Neural-network predictions

## Ba2Pd3AuTe4 (P-4m2)
ML-r2SCAN+rVV10 results
absorption cross section per unit volume of a small sphere in water from 700 to 1350 nm: 11.1 μm²/μm³

## SrCuVSi2 (I-4m2)
ML-r2SCAN results
absorption cross section per unit volume of a small sphere in water from 700 to 1350 nm: 4.56 μm²/μm³